Surrogate-model predictions

cubic Cu3Au (110)/rhombohedral LaCuO2 (01-12) junction by estimated r²SCAN+rVV10 (remark: this method failed a lab check: work of separation) -> work of separation (WoS) 1.26 J/m²
cubic Co2MnGa (100)/tetragonal Ta3B2 (100) junction by estimated r²SCAN+rVV10 -> work of separation (WoS) 5.39 J/m²
hexagonal Ti2AlC (0001)/cubic Cu3Au (110) junction by estimated r²SCAN+rVV10 -> work of separation (WoS) 4.03 J/m²
orthorhombic RuB2 (001)/hexagonal Pd2Si (10-10) junction by estimated r²SCAN+rVV10 -> work of separation (WoS) 4.04 J/m²
orthorhombic PdSe2 (001)/tetragonal ZnGa2Te4 (100) junction by estimated r²SCAN+rVV10 -> work of separation (WoS) 0.29 J/m²
body-centered tetragonal In (110)/tetragonal PrOCl (001) junction by estimated r²SCAN+rVV10 (remark: this method failed a lab check: work of separation) -> work of separation (WoS) 0.24 J/m²
rutile RuO2 (100)/hexagonal Zr (0001) junction by estimated r²SCAN+rVV10 -> work of separation (WoS) 6.41 J/m²
monoclinic NbSb2 (20-1)/cubic Lu2Ti2O7 (100) junction by estimated r²SCAN+rVV10 (remark: this method failed a lab check: work of separation) -> work of separation (WoS) 0.81 J/m²
rock-salt HoS (100)/orthorhombic BiInO3 (100) junction by estimated r²SCAN+rVV10 (remark: this method failed a lab check: work of separation) -> work of separation (WoS) 2.02 J/m²
Cmcm FeAl6(100) on F-43m HoNiSb(110) by estimated r²SCAN+rVV10 (remark: this method failed a lab check: work of separation) -> work of separation (WoS) 2.31 J/m²
R-3m Ti5Al2C3(0001) on P63/mmc Pm(0001) by estimated r²SCAN+rVV10 -> work of separation (WoS) 2.85 J/m²
tetragonal PdS (001)/orthorhombic Te2SO7 (010) junction by estimated r²SCAN+rVV10 -> work of separation (WoS) 0.24 J/m²
P63/mcm Nb5N6(0001) on Fd-3m YNi2(111) by estimated r²SCAN+rVV10 -> work of separation (WoS) 4.53 J/m²
orthorhombic HfSi2 (021)/hexagonal ScTe (10-11) junction by estimated r²SCAN+rVV10 -> work of separation (WoS) 1.76 J/m²
I4/mcm Mo5Si3(101) on R-3 ZnPtF6(01-12) by estimated r²SCAN+rVV10 (remark: this method failed a lab check: work of separation) -> work of separation (WoS) 3.1 J/m²
tetragonal Ta2Ni (211)/tetragonal MoSi2 (001) junction by estimated r²SCAN+rVV10 -> work of separation (WoS) 4.42 J/m²
P6/mmm TiB2(10-12) on I-4 BAsO4(100) by estimated r²SCAN+rVV10 (remark: this method failed a lab check: work of separation) -> work of separation (WoS) 3.01 J/m²
orthorhombic PtSi (100)/rock-salt PaAs (100) junction by estimated r²SCAN+rVV10 -> work of separation (WoS) 2.25 J/m²
HfN (001)/Pt (001) interface by estimated r²SCAN+rVV10 (remark: this method has passed no lab check, and failed one on pairs that react) -> interfacial cleavage energy 4.62 J/m²
hexagonal PtSn (10-11)/hexagonal Hf2S (10-10) junction by estimated r²SCAN+rVV10 -> work of separation (WoS) 2.67 J/m²
orthorhombic CaAg (010)/rock-salt TbAs (100) junction by estimated r²SCAN+rVV10 -> work of separation (WoS) 1.29 J/m²
hexagonal Co (10-11)/zircon-type CaCrO4 (110) junction by estimated r²SCAN+rVV10 (remark: this method failed a lab check: work of separation) -> work of separation (WoS) 1.43 J/m²
Pbcn W2C(101) on Pm-3m LaPb3(111) by estimated r²SCAN+rVV10 -> work of separation (WoS) 2.67 J/m²
fcc Ag (110)/orthorhombic YCuS2 (101) junction by estimated r²SCAN+rVV10 (remark: this method failed a lab check: work of separation) -> work of separation (WoS) 1.04 J/m²